Estimated by a model fitted to DFT

| formula | method | work of separation (WoS) [J/m²] |
|---|---|---|
| cubic GaP(100) with a rhombohedral SmSI(0001) overlayer | ML-r2SCAN+rVV10 | 0.23 |
| cubic ZrN(100) with a CsCl-type SmRh(110) overlayer | ML-r2SCAN+rVV10 | 2.26 |